Estimates for ideal, clean interfaces

crystal  functional  remark  result
hexagonal SrPd5(10-10) deposited on orthorhombic AgCd2GaS4(010)  ML-estimated r2SCAN+rVV10  this method failed a lab check: work of separation  work per unit area to separate the interface into two free surfaces 1.62 J/m2
Fm-3m PbS(100) on I4/mcm RbN3(112)  ML-estimated r2SCAN+rVV10  -  work per unit area to separate the interface into two free surfaces 0.27 J/m2
Pna21 ZnCl2(100) on Immm Rb2PtS2(011)  ML-estimated r2SCAN+rVV10  -  work per unit area to separate the interface into two free surfaces 0.75 J/m2
Pm-3m Ti3InN(100) on Pm-3m TiRu(100)  ML-estimated r2SCAN+rVV10  -  work per unit area to separate the interface into two free surfaces 5.9 J/m2
hexagonal Er(0001) deposited on cubic AlSb(110)  ML-estimated r2SCAN+rVV10  this method failed a lab check: work of separation  work per unit area to separate the interface into two free surfaces 2.12 J/m2
rhombohedral RbTbS2(10-14) deposited on rhombohedral RbHoS2(10-14)  ML-estimated r2SCAN+rVV10  -  work per unit area to separate the interface into two free surfaces 0.97 J/m2
P4/mmm FePd(001) on Fd-3m HfMo2(100)  ML-estimated r2SCAN+rVV10  -  work per unit area to separate the interface into two free surfaces 5.17 J/m2
P-62m TaN(10-10) on Fddd Ag2SO4(001)  ML-estimated r2SCAN+rVV10  this method failed a lab check: work of separation  work per unit area to separate the interface into two free surfaces 2.6 J/m2
cubic Cu(100) deposited on cubic CdO(100)  ML-estimated r2SCAN+rVV10  this method failed a lab check: work of separation  work per unit area to separate the interface into two free surfaces 1.47 J/m2
tetragonal ZrAl3(001) deposited on tetragonal WSi2(001)  ML-estimated r2SCAN+rVV10  -  work per unit area to separate the interface into two free surfaces 3.06 J/m2
Pm-3m ThTe(100) on Cmcm ScGe2(010)  ML-estimated r2SCAN+rVV10  -  work per unit area to separate the interface into two free surfaces 4.04 J/m2
tetragonal CuAl2(110) deposited on orthorhombic Co2Si(101)  ML-estimated r2SCAN+rVV10  -  work per unit area to separate the interface into two free surfaces 4.16 J/m2
cubic Rh(100) deposited on cubic YAg(100)  ML-estimated r2SCAN+rVV10  -  work per unit area to separate the interface into two free surfaces 4.62 J/m2
trigonal Ag2F(10-10) deposited on cubic BaSnO3(110)  ML-estimated r2SCAN+rVV10  this method failed a lab check: work of separation  work per unit area to separate the interface into two free surfaces 1.74 J/m2
cubic NiSi2(111) deposited on cubic Al(111)  ML-estimated r2SCAN+rVV10  -  work per unit area to separate the interface into two free surfaces 1.8 J/m2
Fm-3m HoAs(100) on P-6m2 WN(0001)  ML-estimated r2SCAN+rVV10  -  work per unit area to separate the interface into two free surfaces 3.02 J/m2
hexagonal TiB2(0001) deposited on cubic SmRh(100)  ML-estimated r2SCAN+rVV10  -  work per unit area to separate the interface into two free surfaces 5.06 J/m2
tetragonal BaTe3(001) deposited on orthorhombic SrHfO3(010)  ML-estimated r2SCAN+rVV10  -  work per unit area to separate the interface into two free surfaces 0.41 J/m2
La(001) on ZrO2(001) (tetragonal zirconia structure)  ML-estimated r2SCAN+rVV10  this method failed a lab check: a work of adhesion's change between two substrates  reversible work per unit area to separate the interface into two free surfaces 1.63 J/m2
orthorhombic Co2Si(101) deposited on rhombohedral KNdTe2(10-14)  ML-estimated r2SCAN+rVV10  this method failed a lab check: work of separation  work per unit area to separate the interface into two free surfaces 1.53 J/m2
cubic Th3P4(110) deposited on trigonal GeO2(10-11)  ML-estimated r2SCAN+rVV10  -  work per unit area to separate the interface into two free surfaces 2.22 J/m2
trigonal AlAsO4(01-12) deposited on cubic KI(110)  ML-estimated r2SCAN+rVV10  -  work per unit area to separate the interface into two free surfaces 0.39 J/m2
tetragonal Mo5Ge3(100) deposited on monoclinic InTaO4(010)  ML-estimated r2SCAN+rVV10  this method failed a lab check: work of separation  work per unit area to separate the interface into two free surfaces 1.55 J/m2
cubic LuRh2(100) deposited on tetragonal BiOBr(001)  ML-estimated r2SCAN+rVV10  this method failed a lab check: work of separation  work per unit area to separate the interface into two free surfaces 0.82 J/m2
cubic Li(110) deposited on hexagonal Nb4AlC3(0001)  ML-estimated r2SCAN+rVV10  -  work per unit area to separate the interface into two free surfaces 2.17 J/m2
Fm-3m Co2MnSi(211) on P-62m Pd2Ge(11-21)  ML-estimated r2SCAN+rVV10  -  work per unit area to separate the interface into two free surfaces 3.25 J/m2
cubic TiC(100) deposited on rhombohedral KPrS2(10-14)  ML-estimated r2SCAN+rVV10  this method failed a lab check: work of separation  work per unit area to separate the interface into two free surfaces 0.7 J/m2
C2/c CaGa4O7(100) on P42/mnm MgF2(101)  ML-estimated r2SCAN+rVV10  -  work per unit area to separate the interface into two free surfaces 1.44 J/m2
cubic Ta(110) deposited on tetragonal Pb2ZrTiO6(110) [perovskite (100)]  ML-estimated r2SCAN+rVV10  this method failed a lab check: work of separation  work per unit area to separate the interface into two free surfaces 2.31 J/m2
Y(0001) on MoO2(100) (tugarinovite structure)  ML-estimated r2SCAN+rVV10  this method has passed no lab check, and failed one on pairs that react  reversible work per unit area to separate the interface into two free surfaces 3.29 J/m2
tetragonal IrO2(100) deposited on orthorhombic NbB(001)  ML-estimated r2SCAN+rVV10  -  work per unit area to separate the interface into two free surfaces 4.98 J/m2
In(101)/YAlO3(001) (orthorhombic perovskite structure)  ML-estimated r2SCAN+rVV10  this method failed a lab check: a work of adhesion's change between two substrates  reversible work per unit area to separate the interface into two free surfaces 0.77 J/m2